Estimated by a model fitted to DFT

baddeleyite-type HfO2, Sc_Hf substitutional defect and the Ta_Hf substitutional defect on neighbouring sites / ML-predicted HSE06 / charge-conserving binding energy for Sc_Hf(-1) + Ta_Hf(-1) → Sc_Hf–Ta_Hf(-2) -0.15 eV
orthorhombic NiSi, W_Ni-V_Ni pair / ML-predicted r2SCAN / migration barrier 2.54 eV
θ-Al2O3 [C2/m], complex of one Br atom in place of a host O atom and one N atom in place of a host O atom at nearest-neighbour separation / ML-predicted HSE06 (remark: shallow levels aren't counted) / +3/+2 thermodynamic level (from VBM) 0.03 eV
3C-SiC, pair made of a Be substitutional on C and a vanadium interstitial / ML-estimated HSE06 (remark: shallow levels aren't counted) / transition level ε(2+/1+) measured from the VBM 0.52 eV
zinc-blende ZnSe [F-43m], nearest-neighbor pair of substitutional Ti on the Zn sublattice and an O_Se substitution / ML-predicted HSE06 / pair binding energy for a Fermi level at the conduction band's bottom 0.36 eV
β-Si3N4, Ta_Si substitution beside As on the N site / ML-estimated HSE06 (remark: shallow levels aren't counted) / depth of the +2/+1 level below the CBM 5.29 eV
baddeleyite (ZrO2), Ga substituting for Zr beside B replacing a Zr atom / ML-predicted HSE06 (remark: shallow levels aren't counted) / 0/-2 level below the conduction band minimum 3.77 eV
β-Ga2O3, nearest-neighbour configuration of the Lu-on-Ga substitution and C at a site normally held by O / ML-HSE06 (remark: shallow levels aren't counted) / position of the +1/0 level above the VBM 2.66 eV
wurtzite ZnO [P63mc], Be atom occupying a Zn site next to a Zn_i interstitial / ML-estimated HSE06 / binding energy for E_F pinned at the conduction band's bottom 0.86 eV
TiN [Fm-3m], Sn_N–V_N complex, rock-salt / estimated r2SCAN / migration barrier 3.98 eV
zinc-blende InP [F-43m], W in place of one In atom beside N substituting for P / estimated HSE06 / binding energy (positive if they attract) (N_P(0) + W_In(+3) → N_P–W_In(+3)) -0.14 eV
wurtzite GaN, substitutional Y on the Ga sublattice paired with a Ga vacancy / ML-estimated HSE06 / binding energy with the Fermi level at mid-gap 0.53 eV